Task: estimate the ML-r2SCAN result for a (0 1 0)-oriented Ba3Al surface in Cmcm, no. 63.
Answer: vacuum work function 2.27 eV

Task: estimate the ML-r2SCAN+rVV10 result for a-As25Bi7Se68 (remark: a learned potential made the glass).
Answer: volumetric mass density 4.64 g cm⁻³

Task: estimate the ML-r2SCAN result for Ti2Pt2AsBi in I-42d, no. 122.
Answer: ε(0) 27.4

Task: estimate the ML-r2SCAN result for GdInO2 in P-62m, no. 189.
Answer: predicted E_gap 0.00 eV

Task: estimate the ML-r2SCAN result for amorphous Ni68Fe15B17 (remark: a learned potential made the glass).
Answer: volumetric mass density 8.31 g cm⁻³

Q: What does ML-HSE06 give for Sr3HgO4 in R-3c?
A: The electronic dielectric constant is 3.73.

Task: estimate the ML-r2SCAN+U+rVV10 result for the neutral K vacancy in KMnInCl4 in P21/m, no. 11 (K-rich).
Answer: formation energy 4.71 eV

Q: What does ML-r2SCAN, quasi-harmonic to first order give for CaNi2Ag in Pnma, no. 62?
A: The mean linear thermal expansion coefficient at 300 K from r2SCAN is 15.6 ppm/K.

Q: What does ML-r2SCAN+rVV10 give for LiEu2Mg in P4/mmm, no. 123?
A: The plasma energy ħω_p is 2.53 eV.

Q: What does ML-r2SCAN+rVV10 give for BaIn2Te4 in I422, no. 97 (at T = 300 K)?
A: The isotopically pure κph is 1.44 W/mK.

Task: estimate the ML-r2SCAN result for CaLaFeMoO6 in Pc, no. 7.
Answer: electronic contribution to the dielectric constant from r2SCAN 7.88

Q: What does ML-r2SCAN+rVV10 with HSE06 band edges give for an YGe(111)/SrZn2P2(0001) stack (remark: this method failed a lab check)?
A: The electron injection barrier is 0.75 eV.

Task: estimate the ML-r2SCAN result for a-La2O3-GeO2-HfO2 (23.1 mol% GeO2 and 23.1 mol% HfO2, balance La2O3) (remark: a learned potential made the glass).
Answer: low-frequency dielectric constant 22.2

Task: estimate the ML-r2SCAN result for Cs3GdRu3C15 in Imm2, no. 44.
Answer: modulus of rigidity 36.9 GPa

Q: What does ML-r2SCAN+rVV10 give for a (1 1 0)-oriented Th3IrTe2 surface in P4/mmm, no. 123?
A: The vacuum work function is 3.20 eV.

Task: estimate the ML-r2SCAN+rVV10 with HSE06 band edges result for a Ru(0001) coating on rutile-structured SnO2(100).
Answer: electron injection barrier 0.06 eV

Q: What does ML-r2SCAN+rVV10 with HSE06 band edges give for CdP2(100) on a BeTe(100) substrate, fit 2?
A: The ΔEv (CdP2 relative to BeTe) is -0.43 eV.

Q: What does ML-r2SCAN+U+rVV10 give for Co2VBr8 in C2/m?
A: The effective mass of electrons is 10.4 mₑ.

Task: estimate the ML-r2SCAN+rVV10 with HSE06 band edges result for Ba2Bi2O5(011) on a HfO2(010) [Pbca] substrate.
Answer: ΔEv (Ba2Bi2O5 relative to HfO2) 1.62 eV

Task: estimate the ML-HSE06 + spin-orbit coupling result for Hg0.1875Zn0.8125S/Ge on Si0.6875Ge0.3125(001) (remark: this method failed a lab check).
Answer: ΔEv (Hg0.1875Zn0.8125S relative to Ge) -1.86 eV

Q: What does ML-r2SCAN with HSE06 band edges give for Mg replacing In in stannite-type CuZn2InSe4 (remark: further charges may be stable)?
A: The (-1/0) level relative to the valence band maximum is 0.06 eV.

Q: What does ML-HSE06 give for CSO3ClF3 in P21/c, no. 14?
A: The predicted E_gap is 6.84 eV.

Task: estimate the ML-r2SCAN result for Sr2In2O5 in Pnma.
Answer: electronic dielectric constant 3.91

Task: estimate the ML-r2SCAN+rVV10 result for HoAs(100) on an AgGaS2(101) substrate (remark: this method failed a lab check).
Answer: work of separation W_sep 0.79 J/m2